Rough figures, taken from calculations and perturbed at random.

The binding energy (positive if they attract) (F_O(+1) + Zr_Al(-1) → F_O–Zr_Al(0)) for a fluorine dopant on an oxygen site paired with a zirconium dopant on an aluminum site in sapphire (Al2O3), according to approximate r2SCAN, is 1.3 eV.
For the binding energy (positive if they attract) (Li_Be(0) + Li_Be(+1) → Li_Be–Li_Be(+1)) of Li on Be's site next to Li on Be's site in wurtzite BeO (P63mc), approximate r2SCAN yields about 0.33 eV.
Going by approximate r2SCAN, the binding energy (positive if they attract) (v_In(-3) + v_O(+2) → v_In–v_O(-1)) for an indium–oxygen divacancy in c-In2O3 should be about 3.77 eV.
The entry for Si on In's site next to a vacancy of In in zinc-blende InP (F-43m) (remark: Si_In–v_In can rearrange into a lower defect; v_In can rearrange into a lower defect) records the approximate HSE06 binding energy (positive if they attract) (Si_In(+1) + v_In(-1) → Si_In–v_In(0)) as about 0.03 eV.
If you need the binding energy (positive if they attract) (F_O(-1) + v_Ge(-2) → F_O–v_Ge(-3)) for a fluorine dopant on an oxygen site paired with the germanium vacancy in α-quartz GeO2 (#152) (remark: F_O–v_Ge(-3) may not be converged; F_O–v_Ge can rearrange into a lower defect; v_Ge can rearrange into a lower defect), approximate PBE0 gives 3.39 eV.
When a silver dopant on a zinc site paired with an aluminum dopant on a zinc site in zinc-blende ZnS (#216) is treated with approximate HSE06, the binding energy (positive if they attract) (Fermi level at mid-gap) is about 0.5 eV.
What does approximate HSE06 give for the binding energy (positive if they attract) (Fermi level at the conduction band's bottom) of Ca on Ga's site next to Cl on O's site in β-Ga2O3 (C2/m)? about 0.5 eV.
Within approximate r2SCAN, the binding energy (positive if they attract) (C_Si(0) + Ga_Si(-1) → C_Si–Ga_Si(-1)) for C on Si's site next to Ga on Si's site in alpha-quartz SiO2 (P3221) comes to 0.47 eV.
The value we adopt for the approximate r2SCAN binding energy (positive if they attract) (Ge_Si(0) + Pt_Si(0) → Ge_Si–Pt_Si(0)) of Ge on Si's site next to Pt on Si's site in diamond cubic Si (Fd-3m) is 0.01 eV.
We report the approximate HSE06 binding energy (positive if they attract) (Fermi level at mid-gap) for a hydrogen interstitial paired with a hydrogen interstitial in C (#227) as 2.6 eV.
System: a nitrogen dopant on a sulfur site paired with an oxygen dopant on a sulfur site in tungstenite (WS2) (#194); functional: approximate HSE06; binding energy (positive if they attract) (N_S(-1) + O_S(0) → N_S–O_S(-1)): about 0.30 eV.
For an yttrium dopant on an aluminum site paired with a zirconium dopant on an aluminum site in alpha-Al2O3 (#167), the binding energy (positive if they attract) (Fermi level at the valence band's top) at the approximate HSE06 level of theory is 0.2 eV.
Method: approximate PBE0; property: binding energy (positive if they attract) (La_Hf(+1) + Ti_Hf(0) → La_Hf–Ti_Hf(+1)); structure: a lanthanum dopant on a hafnium site paired with a titanium dopant on a hafnium site in ordered Hf0.5Zr0.5O2 (#7, chemically ordered alloy) (remark: the host may rearrange around La_Hf–Ti_Hf(+1); the host may rearrange around La_Hf(+1)); value: about 0.36 eV.
